Compound	Symmetry	Case	Functional	Remark	Result
La$_2$SbO$_5$	P$\bar{1}$	-	ML-GW (G0W0 from r²SCAN)	-	predicted E$_g$ 4.24 eV
TaNi$_2$/SiGe (110) Schottky junction	-	-	ML-r²SCAN with HSE06 band edges	this method failed a lab check	φ$_{Bn}$ 0.65 eV
InCr$_2$Se$_4$	C2/m	-	ML-PBEsol	-	intrinsic resistivity at 300 K 125 uOhm cm
Al$_x$Ga$_{1-x}$As (x = 0.3125)–AlP$_{1-x}$Sb$_x$ (x = 0.375) heterointerface on Ge(110)	-	-	ML-HSE06 + spin-orbit coupling	this method failed a lab check	valence-band offset (first layer minus the second layer) -0.11 eV
amorphous Ge$_{74}$As$_{14}$Si$_{12}$	-	-	ML-r²SCAN+D3	a learned potential made the glass	predicted E$_{gap}$ (excl. tail states) 1.38 eV
P4bm Ba2TiSi2O8(100) on P4mm BaTiO3(100)	-	-	ML-r²SCAN+rVV10 with HSE06 band edges	-	valence-band offset (film minus the substrate) -1.07 eV
Ga$_2$Hf$_2$N	P1	-	ML-r2SCAN	-	bulk modulus 141 GPa
Ba$_2$Cr$_4$GaTe$_2$AuS$_8$	P$\bar{1}$	Cr and Au on each other's sites, charge: 0	ML-r2SCAN	-	antisite pair formation energy (nearby sites) 2.06 eV